At the ML-RPBE level, the (110) surface of Sr8Ti8N15 (P-4m2) shows an adsorption energy of H by RPBE of -0.89 eV.
According to an ML model of the study of adsorption in HSE06+D4 (starting from r2SCAN's structures), the (011) surface of La2IrGe3 (Pmm2) has an adsorption energy of H by HSE06+D4 of -0.76 eV.